Ba2 S2 Se2 Si1 (Pc)
functional: ML-DFT-HSE06
high-frequency dielectric constant: 4.66

c-BN(001) covered by Cu₂As
functional: ML-r2SCAN with HSE06 band edges
remark: this method failed a lab check
n-type Schottky barrier: 3.39 eV

B8 Cu1 Dy2 O16 (P2₁/c)
functional: ML-DFT-r2SCAN
average electron effective mass: 34 m_e

Na impurity in Ti at T = 400 K
functional: ML-DFT-r2SCAN
free energy change per solute atom on segregation from the bulk to grain boundaries: -0.30 eV

(001)-oriented In1 Li1 Mg1 S3 surface (Imm2), from the bulk band edges
functional: ML-DFT-HSE06
ionization potential (IP): 6.14 eV

WMo3N6 (Cm), (110) surface
functional: ML-DFT-r2SCAN
γ_surf: 2.47 J m⁻²

As2O5 (C2/c), (100) surface, from the bulk band edges
functional: ML-DFT-r2SCAN
ionization potential (IP): 9.07 eV

Ir2 Si4 Tc1 (Pma2)
functional: ML-DFT-r2SCAN
plasma frequency: 3.22 eV